Task: estimate the ML-r2SCAN+U result for cubic Mn3B7O13Br.
Answer: m_h* 24.3 m₀

Task: estimate the ML-r2SCAN result for palladium containing dissolved tin at 450 kelvin.
Answer: ΔG_seg at grain boundaries -0.27 eV

Q: What does ML-r2SCAN give for rhombohedral La3Au3Bi3P (space group R3c, No. 161) (temperature: 300)?
A: The lattice contribution to the thermal conductivity at 300 K (directional average, single isotope per element, r2SCAN + BTE) is 1.10 W/m-K.

Q: What does ML-r2SCAN+rVV10 give for orthorhombic MoZr2C3 (space group Immm, No. 71)?
A: The bulk modulus K is 274 GPa.

Task: estimate the ML-optB86b-vdW result for orthorhombic LiMn2Te4 (space group Imma, No. 74).
Answer: estimated energy band gap 0.00 eV

Q: What does ML-r2SCAN+rVV10 with HSE06 band edges give for Imma Zn2SnO4(001) [spinel (100)] deposited on R3m BaTiO3(11-20)?
A: The hole barrier from the film into the substrate is 0.52 eV.

Q: What does ML-r2SCAN give for tetragonal Tb2RhAg4Si2 (space group I4/mmm, No. 139) (remark: 4f levels left out)?
A: The estimated energy band gap is 0.00 eV.

Task: estimate the ML-r2SCAN+rVV10 result for a film of Im-3m Cr(110) on I4mm Pb2ZrTiO6(100) [perovskite (110)], coincidence cell 4 (remark: this method failed a lab check).
Answer: ideal work of separation 2.60 J m⁻²